Surrogate-model predictions

| compound | space group | case | theory | result |
|---|---|---|---|---|
| 4H-silicon carbide | P6$_3$mc | nearest-neighbor Ti$_{Si}$–Au$_{C}$ pair | estimated HSE06 | binding energy E$_b$ (positive = bound) for Au$_{C}$ (q = -1) + Ti$_{Si}$ (q = 0) ⇌ (Au$_{C}$–Ti$_{Si}$) (q = -1) 1.21 eV |
| CuAu-I ordered InGaAs2 | P-4m2 | F on As's site next to La on Ga's site, an ordered alloy | ML-HSE06 | binding energy E$_b$ (positive = bound) for F$_{As}$ (q = +2) + La$_{Ga}$ (q = 0) ⇌ (F$_{As}$–La$_{Ga}$) (q = +2) 0.96 eV |
| zincblende gallium(III) phosphide | F$\bar{4}$3m | nearest-neighbor Si$_{Ga}$–As$_{Ga}$ pair | surrogate HSE06 | binding energy E$_b$ (positive = bound) for As$_{Ga}$ (q = +1) + Si$_{Ga}$ (q = +1) ⇌ (As$_{Ga}$–Si$_{Ga}$) (q = +2) -0.26 eV |
| diamond cubic silicon | - | nearest-neighbor Re$_{Si}$–As$_{Si}$ pair | ML-estimated HSE06 | binding energy E$_b$ (positive = bound) for n-type limit, E$_F$ = E$_c$ 0.68 eV |
| ZB gallium(III) arsenide | - | nearest-neighbor Sc$_{Ga}$–As$_{Ga}$ pair | surrogate HSE06 | binding energy E$_b$ (positive = bound) for As$_{Ga}$ (q = +2) + Sc$_{Ga}$ (q = 0) ⇌ (As$_{Ga}$–Sc$_{Ga}$) (q = +2) 0.04 eV |
| hafnium orthosilicate | I4$_1$/amd | nearest-neighbor La$_{Si}$–In$_{Hf}$ pair | ML-predicted HSE06 | binding energy E$_b$ (positive = bound) for In$_{Hf}$ (q = -1) + La$_{Si}$ (q = -1) ⇌ (In$_{Hf}$–La$_{Si}$) (q = -2) -0.22 eV |
| monoclinic zirconium dioxide | - | nearest-neighbor Be$_{i}$–Y$_{Zr}$ pair | ML-HSE06 | binding energy E$_b$ (positive = bound) for Y$_{Zr}$ (q = 0) + Be$_{i}$ (q = +2) ⇌ (Y$_{Zr}$–Be$_{i}$) (q = +2) 0.27 eV |
| antiferrodistortive STO | - | nearest-neighbor Ga$_{Ti}$–Cu$_{Ti}$ pair | ML-estimated HSE06 | binding energy E$_b$ (positive = bound) for Cu$_{Ti}$ (q = +1) + Ga$_{Ti}$ (q = 0) ⇌ (Cu$_{Ti}$–Ga$_{Ti}$) (q = +1) 0.51 eV |
| θ-Al2O3 | C2/m | Nb on Al's site next to Sc on Al's site | ML-estimated HSE06 | binding energy E$_b$ (positive = bound) for Nb$_{Al}$ (q = 0) + Sc$_{Al}$ (q = 0) ⇌ (Nb$_{Al}$–Sc$_{Al}$) (q = 0) 0.24 eV |
| wurtzite zinc(II) oxide | P6$_3$mc | nearest-neighbor Cu$_{i}$–P$_{Zn}$ pair | ML-estimated HSE06 | binding energy E$_b$ (positive = bound) for P$_{Zn}$ (q = +3) + Cu$_{i}$ (q = +1) ⇌ (P$_{Zn}$–Cu$_{i}$) (q = +4) -1.23 eV |
| anatase titania | I4$_1$/amd | nearest-neighbor Si$_{O}$–Be$_{Ti}$ pair | estimated HSE06 | binding energy E$_b$ (positive = bound) for n-type limit, E$_F$ = E$_c$ 0.2 eV |
| ferroelectric orthorhombic hafnia | - | nearest-neighbor V$_{Hf}$–Y$_{Hf}$ pair | ML-HSE06 | binding energy E$_b$ (positive = bound) for neutral pair from neutral constituents 0.88 eV |
| beta-silicon nitride | P6$_3$/m | nearest-neighbor C$_{i}$–Ti$_{Si}$ pair | estimated HSE06 | binding energy E$_b$ (positive = bound) for Ti$_{Si}$ (q = 0) + C$_{i}$ (q = -1) ⇌ (Ti$_{Si}$–C$_{i}$) (q = -1) 1.23 eV |
| zinc telluride | F$\bar{4}$3m | nearest-neighbor Si$_{Te}$–Al$_{Zn}$ pair | ML-HSE06 | binding energy E$_b$ (positive = bound) for neutral pair from neutral constituents 1.98 eV |
| HZO | Pc | nearest-neighbor Sr$_{Hf}$–Fe$_{Zr}$ pair, ordered alloy structure | ML-estimated HSE06 | binding energy E$_b$ (positive = bound) for Fe$_{Zr}$ (q = -1) + Sr$_{Hf}$ (q = 0) ⇌ (Fe$_{Zr}$–Sr$_{Hf}$) (q = -1) 0.83 eV |
| C | Fd-3m | Br on C's site next to interstitial Cu | surrogate HSE06 | binding energy E$_b$ (positive = bound) for Br$_{C}$ (q = +2) + Cu$_{i}$ (q = +1) ⇌ (Br$_{C}$–Cu$_{i}$) (q = +3) -1.36 eV |